A machine-learned model estimated all of the following values to approximate the stated functional; they are not calculations or measurements. Some random noise has been added.

The ML-r2SCAN+rVV10 prediction for the relaxed work of separation (cost per unit area of detaching the film, with the impurity on the more favourable face) of Ag(111) in contact with RuO2(110) (rutile structure) across an interface containing 7.7 O atoms per square nanometre (remark: this method has passed no lab check, and failed one on pairs that react) is about 1.82 J/m².
For the Ni(001)/bixbyite-type In2O3(110) interface with F at a coverage of 3/4 ML (remark: this method failed a lab check: a work of adhesion's change between two substrates), the relaxed separation work (lower of the values for leaving the impurity on the film or on the substrate) at the ML-r2SCAN+rVV10 level of theory is about 1.1 J/m2.
For Au(001) in contact with AlF3(01-12) (rhombohedral trifluoride structure) across an interface containing 11.7 atoms/nm² of S (remark: this method failed a lab check: a work of adhesion's change between two substrates), we find the ML-r2SCAN+rVV10 work of adhesion (energy per area to part the interface into relaxed surfaces, leaving the impurity where the energy is lower) to be 0.52 J/m².
Within the ML-r2SCAN approximation, the impurity-modified work of separation for Sn(100) bonded to wurtzite-type ZnO(10-10) with 1 ML of Cr in between (remark: not checked against measurements) takes the value about 1.82 J/m2.
In ML-r2SCAN+rVV10, the work of separation (relaxed separated slabs minus the joined interface, per unit area, with the impurity on its preferred side) associated with B-ended aluminium diboride-type ZrB2(0001) covered first with 1.2e15 atoms/cm² of B and then with NiAl(110) (remark: this method has passed no lab check, and failed one on pairs that react) is 3.33 J/m2.
For the interface between Al(001) and rock salt-type LiF(001) containing Al at a coverage of 0.89 ML (remark: not checked against measurements), ML-r2SCAN gives the work of adhesion (energy per area to part the interface into relaxed surfaces, leaving the impurity where the energy is lower) as 0.13 J/m².
The table lists the ML-r2SCAN+rVV10 relaxed work of separation (cost per unit area of detaching the film, with the impurity on the more favourable face) for Sn(100) bonded to Ta2O5(100) (B-type pentoxide structure) with 12.2 atoms of Si per square nanometre in between (remark: this method failed a lab check: a work of adhesion's change between two substrates) as 0.6 J/m².
The relaxed work of adhesion obtained with ML-r2SCAN for Ca(111) on TiSi(210) (FeB structure) with 9.6e14 atoms/cm² of Ti trapped beneath the film (remark: not checked against measurements) is 1.8 J/m2.
The predicted work of separation (relaxed separated slabs minus the joined interface, per unit area, with the impurity on its preferred side) for Pd2Si(11-21) (Fe2P structure) coated with Cu(001), with 0.88 ML of B at the boundary (remark: this method has passed no lab check, and failed one on pairs that react), using ML-r2SCAN+rVV10, is 1.96 J/m².
The ML-r2SCAN functional places the relaxed film-substrate work of separation for the Rh(111)/WO3(010) (monoclinic tungsten trioxide structure) junction incorporating a sheet density of 7.2e14 H atoms per cm² (remark: not checked against measurements) at about 0.4 J/m².
Based on ML-r2SCAN, the film-substrate work of separation (including relaxation, with the impurity remaining on the surface where it is more stable) for the In(101)-on-LaGaO3(120) (orthorhombic perovskite structure) interface carrying a sheet density of 1.3e15 B atoms per cm² (remark: not checked against measurements) is estimated at 0.7 J/m2.
The entry for Pb(111) on La2SiO5(100) (X1 oxyorthosilicate structure) with O at an areal density of 2.9 nm^-2 trapped beneath the film (remark: this method failed a lab check: a work of adhesion's change between two substrates) records the ML-r2SCAN+rVV10 relaxed separation energy per unit area as 0.95 J/m².
Going by ML-r2SCAN, the relaxed work of separation (impurity left on the energetically preferred surface) for Mg(0001) on rhombohedral MoB2-type MoB2(10-14) with a sheet density of 9.4e14 O atoms per cm² trapped beneath the film (remark: not checked against measurements) should be 0.8 J/m².
The ML-r2SCAN functional places the relaxed film-substrate work of separation for the Li(110)/Nb-ended aluminium diboride-type NbB2(0001) junction incorporating O at a dose of 2.4e14 cm^-2 (remark: not checked against measurements) at 2.12 J/m².
